Estimates from a network trained on simulations for real and hypothetical materials (not first-principles results).

Rb2K2V2O7 in C2/m by ML-r2SCAN shifted to the HSE06 gap => 589 nm absorption coefficient due to k-conserving transitions 0 per μm
N<sub>12</sub>H<sub>12</sub>ClIO<sub>2</sub> in P-1 by ML-r2SCAN+rVV10 shifted to the HSE06 gap => 589 nm absorption coefficient due to k-conserving transitions 0 per μm
MoAgF<sub>4</sub> in P2<sub>1</sub>/c by ML-r2SCAN+U shifted to the HSE06 gap => 589 nm absorption coefficient due to k-conserving transitions 0 per μm
Mg3Ta2O8 in C2/c by ML-r2SCAN shifted to the HSE06 gap => 589 nm absorption coefficient due to k-conserving transitions 0 per μm
GdSO<sub>4</sub>F in Pnma by ML-r2SCAN shifted to the HSE06 gap => 589 nm absorption coefficient due to k-conserving transitions 0 per μm
Ag<sub>2</sub>Ni<sub>3</sub>Al<sub>9</sub>KO<sub>19</sub> in Cm by ML-r2SCAN shifted to the HSE06 gap => 589 nm absorption coefficient due to k-conserving transitions 9 per μm
AlPaCl<sub>6</sub> in P-31m by ML-r2SCAN+U+rVV10 shifted to the HSE06 gap => 589 nm absorption coefficient due to k-conserving transitions 0 per μm
BrLa<sub>4</sub>NiO<sub>8</sub> in Cmmm by ML-r2SCAN shifted to the HSE06 gap => 589 nm absorption coefficient due to k-conserving transitions 0 per μm
NbP<sub>2</sub>O<sub>8</sub> in P312 by ML-r2SCAN shifted to the HSE06 gap => 589 nm absorption coefficient due to k-conserving transitions 3 per μm
Gd<sub>2</sub>Ca<sub>4</sub>O<sub>7</sub> in Cmcm by ML-r2SCAN+rVV10 shifted to the HSE06 gap => 589 nm absorption coefficient due to k-conserving transitions 0 per μm
CrNaCs<sub>2</sub>H<sub>6</sub> in P-3m1 by ML-r2SCAN shifted to the HSE06 gap => 589 nm absorption coefficient due to k-conserving transitions 0 per μm
C<sub>8</sub>H<sub>8</sub>Cu<sub>3</sub>Na<sub>2</sub>O<sub>16</sub> in P-1 by ML-r2SCAN+U shifted to the HSE06 gap => 589 nm absorption coefficient due to k-conserving transitions 0 per μm
ZrMnGa<sub>2</sub>S<sub>6</sub> in P2<sub>1</sub>/c by ML-r2SCAN shifted to the HSE06 gap => 589 nm absorption coefficient due to k-conserving transitions 0 per μm
BiY<sub>2</sub>SrB<sub>4</sub>H<sub>11</sub> in C2/c by ML-r2SCAN+rVV10 shifted to the HSE06 gap => 589 nm absorption coefficient due to k-conserving transitions 0 per μm
Tm<sub>2</sub>PbO<sub>4</sub> in Pnma by ML-r2SCAN+rVV10 shifted to the HSE06 gap => 589 nm absorption coefficient due to k-conserving transitions 0 per μm
Ca<sub>2</sub>Be<sub>2</sub>MgSe<sub>5</sub> in Cm by ML-r2SCAN+rVV10 shifted to the HSE06 gap => 589 nm absorption coefficient due to k-conserving transitions 0 per μm
CsCdSbCl6 in P312 by ML-r2SCAN+U+rVV10 shifted to the HSE06 gap => 589 nm absorption coefficient due to k-conserving transitions 0 per μm
NbAgLi<sub>2</sub>Te<sub>4</sub> in Pmn2<sub>1</sub> by ML-r2SCAN shifted to the HSE06 gap => 589 nm absorption coefficient due to k-conserving transitions 9 per μm
C14H9BrN4O2 in P21 by ML-r2SCAN+rVV10 shifted to the HSE06 gap => 589 nm absorption coefficient due to k-conserving transitions 0 per μm
Sr<sub>6</sub>Sb<sub>2</sub>NBr<sub>3</sub> in C2/m by ML-r2SCAN+rVV10 shifted to the HSE06 gap => 589 nm absorption coefficient due to k-conserving transitions 3 per μm
C<sub>8</sub>H<sub>7</sub>RbO<sub>2</sub>S in P2<sub>1</sub>/c by ML-r2SCAN+rVV10 shifted to the HSE06 gap => 589 nm absorption coefficient due to k-conserving transitions 0 per μm
Pb<sub>2</sub>BO<sub>3</sub>Br in P321 by ML-r2SCAN shifted to the HSE06 gap => 589 nm absorption coefficient due to k-conserving transitions 0 per μm
C<sub>10</sub>H<sub>16</sub>RhO<sub>9</sub>S in P2<sub>1</sub> by ML-r2SCAN+rVV10 shifted to the HSE06 gap => 589 nm absorption coefficient due to k-conserving transitions 0 per μm
BaTeO<sub>3</sub> in Pnma by ML-r2SCAN shifted to the HSE06 gap => 589 nm absorption coefficient due to k-conserving transitions 0 per μm